Machine-learning estimates, not calculations

compound & theory & remark & work of separation [J/m²] \\
\hline
F-43m HfPdSn(110) on I-42d AgAlTe2(110) & surrogate r²SCAN+rVV10 & - & 1.81 \\
P6/mmm BaAg5(0001) on Pm-3m MgPd(100) & surrogate r²SCAN+rVV10 & - & 2.43 \\
Cmcm yttrium monosilicide (010) on I4/m Zr5Te4(100) & surrogate r²SCAN+rVV10 & - & 0.83 \\
P4/nmm CuMnAs(100) on Fm-3m potassium chloride (110) & surrogate r²SCAN+rVV10 & this method failed a lab check: work of separation & 0.51 \\
Fd-3m HfMo2(110) on Fm-3m calcium fluoride (110) & surrogate r²SCAN+rVV10 & this method failed a lab check: work of separation & 1.25 \\
film of hafnium(0001) on hafnium germanate (001) & surrogate r²SCAN+rVV10 & this method failed a lab check: a work of adhesion's change between two substrates & 3.58 \\
Fm-3m strontium fluoride (111) on R-3m RbSmS2(0001) & surrogate r²SCAN+rVV10 & - & 0.15 \\
P63/mmc chromium antimonide (0001) on Cmcm niobium monoboride (111) & surrogate r²SCAN+rVV10 & - & 3.12 \\
Cmcm CaAg(001) on P-3m1 lanthanum oxide (0001) & surrogate r²SCAN+rVV10 & this method failed a lab check: work of separation & 0.98 \\
I4/m Hf5Te4(110) on P4/nmm praseodymium oxyiodide (001) & surrogate r²SCAN+rVV10 & this method failed a lab check: work of separation & 0.26 \\
P21/c Pd7Se2(001) on P43212 silica(001) & surrogate r²SCAN+rVV10 & this method failed a lab check: work of separation & 1.77 \\
I4/mmm In(001) on Pmmn Ag3Sn(001) & surrogate r²SCAN+rVV10 & - & 1.2 \\
P63/mmc trititanium aluminide (0001) on Pm-3n V3Ge(111) & surrogate r²SCAN+rVV10 & - & 4.04 \\
P4/mmm TiAlN2(001) [rock salt (100)] on Fd-3m ZnRh2O4(100) & surrogate r²SCAN+rVV10 & this method failed a lab check: work of separation & 3.9 \\
Fm-3m K2O(111) on P-3m1 La2O3(0001) & surrogate r²SCAN+rVV10 & - & 0.31 \\
Pm-3m YPd3(100) on Cmce LaOS(201) & surrogate r²SCAN+rVV10 & this method failed a lab check: work of separation & 2.24 \\
P63/mmc lutetium(0001) on C2/m CuAl(001) & surrogate r²SCAN+rVV10 & - & 3.35 \\
I4/mcm Hf2Ge(101) on I4/mmm bismuth oxyselenide (112) & surrogate r²SCAN+rVV10 & this method failed a lab check: work of separation & 2.1 \\
P63/mmc titanium silicon carbide (10-12) on R-3m NaRhO2(10-14) & surrogate r²SCAN+rVV10 & this method failed a lab check: work of separation & 2.98 \\
P63mc zinc sulfide (10-10) on P21/c hafnium oxide (111) & surrogate r²SCAN+rVV10 & - & 0.92 \\
P21212 Pd7Se4(100) on R-3 La4Ti3O12(10-14) & surrogate r²SCAN+rVV10 & this method failed a lab check: work of separation & 1.06 \\
Fm-3m silver(100) on P63/mmc copper aluminum oxide (10-10) & surrogate r²SCAN+rVV10 & this method failed a lab check: work of separation & 0.78 \\
P63/mmc Ti2InN(0001) on Cmc21 Bi2GeO5(100) & surrogate r²SCAN+rVV10 & this method failed a lab check: work of separation & 4.69 \\
Pm-3m Ti3AlC(100) on Pa-3 palladium diarsenide (100) & surrogate r²SCAN+rVV10 & - & 2.97 \\